triclinic N2H7Cd4P3O12 (P-1) / ML-r2SCAN / elastic constant (C13): 46 GPa
Nb3VCl7 (P3m1) / ML-r²SCAN+rVV10 and r²SCAN / elastic constant (C13): 12 GPa
Ir2ZnPt (P4/mmm) / ML-r2SCAN / elastic constant (C13): 222 GPa
SrYMg3Zn3Ni2 (P4mm) / ML-r2SCAN / elastic constant (C13): 43 GPa
tetragonal ZnCuLa2P2O2 (P-4m2) / ML-r2SCAN / elastic constant (C13): 56 GPa
monoclinic Sr4Y4Pb2O13 (strontium yttrium lead oxide) (C2) / ML-r2SCAN / elastic constant (C13): 75 GPa
monoclinic MgGeAsP (Cc) / ML-r2SCAN / elastic constant (C13): 50 GPa
monoclinic CuAu2Zn6 intermetallic (C2/m) / ML-r2SCAN / elastic constant (C13): 92 GPa
tetragonal CdMgGe2P4 (I-4) / ML-r2SCAN / elastic constant (C13): 58 GPa
tetragonal RaCaIn2O6 (radium calcium indium oxide) (P4/mmm) / ML-r²SCAN+U / elastic constant (C13): 84 GPa
HfSnO4 (P1) / ML-r2SCAN / elastic constant (C13): 152 GPa
orthorhombic Y2Cd5Ga5Ni2 intermetallic (Cmcm) / ML-r2SCAN / elastic constant (C13): 58 GPa